Neural-network predictions for known or invented materials

With ML-DFT (r2SCAN), we obtain for V deposited on ZnO(0001) an interfacial energy per unit area (γ_int) of -2.82 J/m2.
With ML-DFT (r2SCAN), we obtain for Ta16Nb3V6Fe8 (P-1) an estimated Eg of 0.00 eV.